Estimates for ideal, clean interfaces

## Ti2N(111) deposited on In(001)
estimated r²SCAN+rVV10 results
work of separation: 2.38 J/m²

## WSe2(0001) deposited on SnO2(101)
estimated r²SCAN+rVV10 results
work of separation: 0.45 J/m²

## ZnSe(110) deposited on ZnAl2S4(110)
estimated r²SCAN+rVV10 results
work of separation: 0.47 J/m²

## LuMg(100) deposited on tetragonal YSi2(001)
estimated r²SCAN+rVV10 results
work of separation: 3.16 J/m²